Note: every value here is a machine-learned estimate of the named method's result; none was calculated or measured. Some random noise has been added.

Checked the estimated HSE06 complex binding energy (positive if bound) for neutral defects for a substitutional Mg dopant paired with a substitutional Cd dopant in silicon and got 1.22 eV.
The short answer is that the estimated HSE06 Eb (neutral pair from neutral constituents, energy released on pairing) for a nearest-neighbor Ga_Si–Ptᵢ pair in zinc-blende Si₀.₅Ge₀.₅ (ordered arrangement of the alloy atoms) is 1.1 eV.
In this work, the binding energy (positive if they attract) (between neutral defects) for Mo on Si's site next to interstitial Ni in diamond cubic Si (Fd-3m) at the estimated HSE06 level is 1.3 eV.
When a S interstitial neighboring Nb at a substitutional site in silicon is treated with estimated HSE06, the association energy (neutral defects, > 0 is attractive) is 2.8 eV.
The short answer is that the estimated HSE06 interstitial binding energy (relative to the existing neutral cluster and a distant neutral interstitial, positive if bound) for a vacancy whose nearest neighbours include four Mg in diamond cubic Si (Fd-3m) with an interstitial Sc atom attached is 2.3 eV.
We consider the (Sr_{Si}–Mg_{Ge}) defect complex in zinc-blende Si0.5Ge0.5 (#216, chemically ordered alloy), for which the estimated HSE06 complex binding energy (neutral pair from neutral constituents, energy cost of separating the pair) is 2.7 eV.
Estimated HSE06 binding energy of the complex (energy released on pairing) for neutral defects for a Ge vacancy neighboring a Nb substitutional in diamond-cubic germanium (Fd$\bar{3}$m, cubic): 2.10 eV.
The binding energy (positive if they attract) (between neutral defects) obtained with estimated HSE06 for Pt_i–Br_Ge in Ge (germanium) is 2.2 eV.
Turning to Fe on Si's site next to Sn on Ge's site in zinc-blende SiGe (F-43m, an ordered alloy), the estimated HSE06 binding energy Eb for neutral pair from neutral constituents (positive if bound) amounts to 0.2 eV.
Estimated HSE06 puts the binding energy for neutral pair from neutral constituents (positive = bound) for the Y(Si)–Ba(Si) complex in diamond cubic Si at about 2.26 eV.
The value we adopt for the estimated HSE06 binding energy of the complex (neutral pair from neutral constituents, isolated defects minus complex) of a C_i-Au_i pair in diamond cubic Si (Fd-3m) is 1.4 eV.
System: the complex formed by interstitial Ag and interstitial Ag (Ag(i)–Ag(i)) in zincblende Si0.5Ge0.5 (F-43m, alloy with ordered site occupancy); functional: estimated HSE06; binding energy (neutral defects, > 0 is attractive): 0.7 eV.
For the binding energy of the complex for neutral pair from neutral constituents (isolated defects minus complex) for N on Ge's site next to Se on Ge's site in diamond-cubic Ge (Fd-3m), the estimated HSE06 value is 1.96 eV.
We consider N on Ge's site next to Ta on Si's site in zinc-blende SiGe (F-43m, an ordered alloy), for which the estimated HSE06 complex binding energy (isolated defects minus complex) for neutral pair from neutral constituents is 2.56 eV.
Estimated HSE06 predicts the neutral-interstitial binding energy for one Ti atom in an interstitial position bound to a complex of one vacancy and two B on adjoining lattice sites in diamond cubic Si to be 3.7 eV.
Estimated HSE06 association energy (neutral defects, > 0 is attractive) for Al on Si's site next to Sb on Ge's site in zinc-blende SiGe (F-43m, an ordered alloy): about 1.79 eV.
